CaGeN2 exhibits an ML-estimated high-frequency dielectric constant of 4.6.
<!-- LiY0.41Lu0.59F4 ML-estimated thermal conductivity: 3.99 W/(m K) -->
Bear in mind that PdI1.8Cl0.2O6 has an ML-estimated band gap of 2.0 electron volts.
At ambient conditions the ML-estimated band gap of Na0.05Li0.95LaTiO4 is 3.86 eV.